ML estimates for materials that may not exist (not first-principles results).

ML-r²SCAN with HSE06's shift gives a-Sn-In-W-O (cation ratio Sn:In:W = 89:8:3) (remark: a learned potential made the glass; this method failed a lab check) a RI at 633 nm of 2.087.
ML-r²SCAN with HSE06's shift predicts that amorphous Zr54Si46 oxide (remark: a learned potential made the glass; this method failed a lab check) has a RI at 633 nm of 1.855.